These calculated values have been blurred a little, so none is exact

Task: estimate the approximate DFT (r2SCAN) result for diffusion of interstitial helium in GaSb (net charge 0).
Answer: migration barrier for 3D diffusion 0.72 eV

Q: What does approximate hybrid DFT (HSE06) give for a defect pair of a carbon monovacancy and oxygen at the carbon position (V<sub>C</sub>–O<sub>C</sub>) in 3C-SiC (F-43m)?
A: The (4+/3+) thermodynamic transition level above the valence band edge is 0.16 eV.

Task: estimate the approximate hybrid DFT (HSE06) result for a defect pair of interstitial hydrogen and arsenic at the silicon position (H<sub>i</sub>–As<sub>Si</sub>) in zinc-blende Si<sub>0.5</sub>Ge<sub>0.5</sub> (ordered arrangement of the alloy atoms) (remark: As_Si–H_i(0) can rearrange into a lower defect; As_Si–H_i can rearrange into a lower defect).
Answer: E<sub>b</sub> for As<sub>Si</sub><sup>•</sup> + H<sub>i</sub>′ → (As<sub>Si</sub>-H<sub>i</sub>)<sup>×</sup> (energy cost of separating the pair) 0.38 eV

Task: estimate the approximate hybrid DFT (HSE06) result for a defect pair of an oxygen monovacancy and zirconium at the gallium position (V<sub>O</sub>–Zr<sub>Ga</sub>) in β-Ga<sub>2</sub>O<sub>3</sub> (C2/m) (remark: at or just beyond a band edge in HSE06).
Answer: (0/-) thermodynamic transition level above the valence band edge 5.03 eV